{"formula": "CaMg30NiO32", "sg": "P4/mmm, No. 123", "xc": "ML-r2SCAN+U", "hole mass (in the ab plane) [m_e]": 8.3}
{"formula": "USb2S6", "sg": "P42/m, No. 84", "xc": "ML-r2SCAN+rVV10", "hole mass (in the ab plane) [m_e]": 2.16}
{"formula": "Zn4CdCl6F", "sg": "I-4m2, No. 119", "xc": "ML-r2SCAN+U", "hole mass (in the ab plane) [m_e]": 2.09}
{"formula": "K3In3PtO8", "sg": "R-3m, No. 166", "xc": "ML-r²SCAN", "hole mass (in the ab plane) [m_e]": 1.90}
{"formula": "CsNpSe2", "sg": "P63/mmc", "xc": "ML-r2SCAN+rVV10", "hole mass (in the ab plane) [m_e]": 0.71}
{"formula": "NaInMo2O8", "sg": "I-4", "xc": "ML-r²SCAN", "hole mass (in the ab plane) [m_e]": 2.75}
{"formula": "MgHfPd2Sb2", "sg": "R3, No. 146", "xc": "ML-r²SCAN", "hole mass (in the ab plane) [m_e]": 0.38}
{"formula": "AlUO4", "sg": "R-3m, No. 166", "xc": "ML-r2SCAN+U", "hole mass (in the ab plane) [m_e]": 13.4}
{"formula": "K2Li3Ac2TlAs4", "sg": "R3m, No. 160", "xc": "ML-r²SCAN", "hole mass (in the ab plane) [m_e]": 0.88}
{"formula": "KMn3Se3", "sg": "P63/m, No. 176", "xc": "ML-r²SCAN", "hole mass (in the ab plane) [m_e]": 10.0}
{"formula": "Ti3Ni4Sb2As2", "sg": "I-42m, No. 121", "xc": "ML-r²SCAN", "hole mass (in the ab plane) [m_e]": 0.95}
{"formula": "Sr2Pb(OH)6", "sg": "R-3, No. 148", "xc": "ML-r2SCAN+rVV10", "hole mass (in the ab plane) [m_e]": 3.10}